Pt3In deposited on O-terminated diamond(110) by ML-DFT (r2SCAN) -> interface energy per unit area 2.42 J/m2
amorphous iron-silicon-boron (52 at.% Fe, 19 at.% Si and 29 at.% B) by ML-DFT (r2SCAN) (remark: a learned potential made the glass; the modulus is about 15% above a fully relaxed glass's) -> Young's modulus E 205 GPa
LaTeGa2In in Imm2, No. 44 by ML-DFT (r2SCAN) -> K0 53 GPa
Pd4Pt7In in P-1, No. 2 by ML-DFT (r2SCAN) -> direction-averaged coefficient of linear thermal expansion (CLTE) at 300 K 10.6 ppm/K